Estimated by a model fitted to DFT

Within ML-r2SCAN+rVV10, TbAs (100) with a V3B4 (001) overlayer is found to have an interface separation energy of 2.99 J/m2.

Within ML-r2SCAN+rVV10, InGaZnO4 (11-20) with a SrTiO3 (110) overlayer is found to have an interface separation energy of 1.06 J/m2.

Within ML-r2SCAN+rVV10, I4/mmm Mn2Au(110) on Pm-3m LaMg(100) is found to have an interface separation energy of 2.19 J/m2.

BaHfN2 (001) with a LiTl (100) overlayer was studied in ML-r2SCAN+rVV10 (remark: this method failed a lab check: work of separation), where its interface separation energy equals 0.69 J/m2.

Within ML-r2SCAN+rVV10, PbTi3O7 (100) with an AuSn (0001) overlayer (remark: this method failed a lab check: work of separation) is found to have an interface separation energy of 0.71 J/m2.

PbSe (110) with a Na (110) overlayer was studied in ML-r2SCAN+rVV10 (remark: this method failed a lab check: work of separation), where its interface separation energy equals 0.67 J/m2.

the CuPd (110)–corundum-structured Ga2O3 (11−20) interface was studied in ML-r2SCAN+rVV10 (remark: this method failed a lab check: a work of adhesion's change between two substrates), where its work of interfacial separation per unit area equals 1.38 J/m2.

Fm-3m LaBi(100) on R-3m Ba2NF(01-12) was studied in ML-r2SCAN+rVV10 (remark: this method failed a lab check: work of separation), where its interface separation energy equals 0.4 J/m2.

I4/mmm Sm2O2Te(101) on P-3m1 La2O3(0001) was studied in ML-r2SCAN+rVV10, where its interface separation energy equals 1.03 J/m2.

Pd7Se2 (001) with a Pb (100) overlayer was studied in ML-r2SCAN+rVV10, where its interface separation energy equals 1.91 J/m2.

Within ML-r2SCAN+rVV10, Fd-3m ScNi2(100) on P4/mbm Nb3Si2(100) is found to have an interface separation energy of 4.52 J/m2.